Estimates, from a fitted model

For each compound: ML-estimated bulk modulus [GPa]; ML-estimated volume per atom [Å³]; ML-estimated formation enthalpy [eV per atom]; ML-estimated Young's modulus [GPa]
ErSiNi3: 141 13.87 -0.66 180
Fe3SbAs6: 120 16.36 -0.24 240
MnGeIr: 151 15.01 -0.35 170
CoB0.8Rh1.2O4: 186 9.82 -1.57 180
YK5Te2O8 [P212121]: 32.0 19.29 -2.06 45
SnPd3S7: 41.1 19.65 -0.37 57
Cd2Ge: 59 22.7 0.01 66
Bi2Br8Sn: 13.6 35.3 -0.73 17
Mg4HPd4: 99 14.90 -0.60 100
TiIn25O39: 175 12.78 -1.95 170
MnCoO2: 158 10.57 -1.67 150
K2Tl0.2Li0.8VO4 [C2/m]: 37.0 15.96 -2.32 40
Ho3.91RhMg1.09: 59 26.1 -0.43 67
Os2C: 406 11.35 0.11 504
CrS2 (chromium disulfide): 59 16.58 -0.76 110
YSi12Au4: 122 17.84 -0.13 130